Compound; Space group; Case; Theory; Remark; Transition level above valence band (+1/0) [eV]
ordered In0.25Ga0.75As; Cm; antisite arsenic on the gallium sublattice (As_{Ga}); ML-r2SCAN with HSE06 band edges; further charges may be stable; 0.66